| Compound | Symmetry | System | Method | Remark | Result |
|---|---|---|---|---|---|
| BaZn(TeO4)2 | R-3 | - | ML-r²SCAN+U | without LO-TO splitting | highest phonon wavenumber at q = 0 (without LO–TO splitting) 788 cm⁻¹ |
| interface of SiSn (Sn fraction 0.0625) with GaAsP (P fraction 0.0625) on Si0.625Ge0.375(001) | - | - | ML-HSE06 with spin–orbit coupling | this method failed a lab check | valence band step from GaAs0.9375P0.0625 to Si0.9375Sn0.0625 -0.2 eV |
| FrBCl4 | P-42c | - | ML-r²SCAN+rVV10 | - | electron effective mass 0.5 m₀ |
| Y2Mo4O15 | P21/c | Ho replacing Mo (Ho_Mo) | ML-r²SCAN with HSE06 band edges | further charges may be stable; 4f levels left out | ε(0/-) − Ev 2.5 eV |
| SrCaMgP2 | P3m1 | - | ML-r²SCAN and r²SCAN+rVV10 | - | εs 14 |
| (131) MgNiSi2 surface | Cmcm | - | ML-DFT-r2SCAN | - | work function Φ 4.3 eV |
| amorphous Ge14.2Al13.5Hf7.8O64.4 | - | - | ML-DFT-r2SCAN | a learned potential made the glass | static dielectric constant 10 |
| amorphous AsTeSe (atomic ratio As:Te:Se = 3:5:92) | - | - | ML-r²SCAN+rVV10 | a learned potential made the glass | ρ 4.3 g/cc |
| (31-2) Sr3Ca2MgSi3 surface | C2/m | - | ML-DFT-r2SCAN | - | specific surface energy 0.7 J m-2 |
| amorphous Si–Ba–Mg–O–N (27.2 at.% Si, 13.2 at.% Ba, 2.1 at.% Mg, 32.7 at.% O and 24.7 at.% N) | - | - | ML-r²SCAN+rVV10 | a learned potential made the glass | ρ 3.9 g/cc |
| Ba6V2AsSe15 | Cm | - | ML-r²SCAN+rVV10 | - | E_form -1.5 eV atom⁻¹ |
| V6W2Al | C2/m | - | ML-DFT-r2SCAN | - | electrical resistivity at 300 K 85 μΩ·cm |